Formula, Symmetry, Method, Bulk modulus B_0 [GPa]
C10H17N3O4, P21, ML-r2SCAN+rVV10, 14.8
LiBaN, "P213, cubic", ML-r2SCAN+rVV10, 49.4
MgGaSbSe, "P2, monoclinic", ML-r²SCAN, 48.7
InAl5, Cmmm, ML-r²SCAN, 79
Cs2BH4, "P21/m, monoclinic", ML-r2SCAN+rVV10, 12.3
Be5Si2N6, "Pmm2, orthorhombic", ML-r²SCAN, 235
TiBeB, "Cc, monoclinic", ML-r²SCAN, 189
Ba3Ni2SeO9, "P2, monoclinic", ML-r2SCAN+U, 94